Estimates from a network trained on simulations for materials that may not exist

According to ML-r2SCAN+rVV10, hexagonal Hg1 Mo3 Se6 [P-6m2] has an electron band mass of 0.73 m₀.
According to ML-r²SCAN, hexagonal C1 Fe4 [P6122] has an E_f of 0.13 eV per atom.
According to ML-r2SCAN+rVV10, a-ZnO-WO3-SiO2-Ga2O3 (molar ratio 37.6:27.6:24.3:10.5) (remark: a learned potential made the glass) has an E of 58 GPa.
At the ML-HSE06 + SOC level, the In0.3125Ga0.6875P/In0.4375Al0.4375Ga0.125As0.3125P0.6875 heterojunction on a (001) GaAs substrate (remark: this method failed a lab check) shows a valence-band edge of In0.3125Ga0.6875P above that of In0.4375Al0.4375Ga0.125As0.3125P0.6875 of 0.08 eV.